# ML estimates

crystal & theory & remark & p-type Schottky barrier height [eV] \\
\hline
Fm3̄m ScAs(100) on top of R3̄c InF₃(101̄4), fit 4 & ML-r2SCAN+rVV10 with HSE06 band edges & this method failed a lab check & 5.85 \\
Fm3̄m TaC(100) on top of P6₃/m AcBr₃(112̄0) & ML-r2SCAN+rVV10 with HSE06 band edges & this method failed a lab check & 4.29 \\
Pnma PdGe(101) on top of F4̄3m ScPdSb(110) & ML-r2SCAN+rVV10 with HSE06 band edges & this method failed a lab check & -0.05 \\
C2/m NbAs₂(201̄) on top of Ia3̄ In₂O₃(100) & ML-r2SCAN+rVV10 with HSE06 band edges & this method failed a lab check & 2.87 \\
Pm3̄m ThTe(110) on top of C2/c Y₂SiO₅(111̄) & ML-r2SCAN+rVV10 with HSE06 band edges & this method failed a lab check & 5.32 \\
Pm3̄m YMg(110) on top of C2/c ZrMo₂O₈(001) & ML-r2SCAN+rVV10 with HSE06 band edges & this method failed a lab check & 3.99 \\
Fm3̄m Ir(111) on top of Fm3̄m LiCl(100), fit 2 & ML-r2SCAN+rVV10 with HSE06 band edges & this method failed a lab check & 3.61 \\
Cmcm HfSi2(010) on P-1 Bi4O7(010) & ML-r2SCAN+rVV10 with HSE06 band edges & this method failed a lab check & 1.65 \\
Pnma TiB(001) on top of I4̄2d CuBSe₂(101) & ML-r2SCAN+rVV10 with HSE06 band edges & this method failed a lab check & 0.94 \\
Cmc21 WP2(010) on F-43m BeSe(110) & ML-r2SCAN+rVV10 with HSE06 band edges & this method failed a lab check & 1.58 \\
I4/mmm In(101) on top of P2₁/c Ba₂TiO₄(001) & ML-r2SCAN+rVV10 with HSE06 band edges & this method failed a lab check & 3.38 \\
I4/mmm Pt₂Si(100) on top of I4̄2d CuBSe₂(110) & ML-r2SCAN+rVV10 with HSE06 band edges & this method failed a lab check & 0.74 \\